Machine-learning estimates, not calculations

| crystal | symmetry | case | theory | migration barrier [eV] |
|---|---|---|---|---|
| MgO | - | Sc diffusing interstitially, q=+1 | ML-estimated HSE06 | 1.27 |
| hexagonal BN | - | Ru diffusing interstitially, q=0 | surrogate r2SCAN | 0.35 |
| ZnTe | - | Pd diffusing interstitially, q=+1 | surrogate HSE06 | 0.28 |
| 4H-SiC | - | diffusion of the N_{Si}-V_{Si} complex, q=0 | ML-r2SCAN | 6.57 |
| rhombohedral TaLiO3 | - | Sb diffusing interstitially, q=+1 | ML-estimated HSE06 | 1.12 |
| wurtzite BeO | - | P diffusing interstitially, q=-1 | ML-r2SCAN | 1.59 |
| ZnSe | - | Co diffusing interstitially, q=0 | ML-HSE06 | 0.3 |
| tetragonal ZrO2 | - | diffusion of the Si_{Zr}-V_{Zr} complex, q=-4 | surrogate r2SCAN | 3.5 |
| corundum Al2O3 | - | As diffusing interstitially, q=+3 | surrogate r2SCAN | 3 |
| fluorite-type CaF2 | - | Zr diffusing interstitially, q=+2 | ML-predicted r2SCAN | 2.12 |
| In2O3 | Ia-3 | Nb migration by the interstitial mechanism, bixbyite, charge +3 | estimated r2SCAN | 1.75 |
| rock-salt ZrN | - | diffusion of the Cd_{Zr}-V_{Zr} complex | ML-estimated r2SCAN | 3.51 |
| Si | - | diffusion of the Ti_{Si}-V_{Si} complex, q=-2 | ML-predicted r2SCAN | 1.72 |
| diamond-cubic C | - | O diffusing interstitially, q=0 | ML-predicted r2SCAN | 3.55 |
| bulk 2H-WS2 | - | Sb diffusing interstitially, q=-1 | ML-predicted HSE06 | 0.96 |
| InP | - | Ni diffusing interstitially, q=0 | estimated r2SCAN | 0.73 |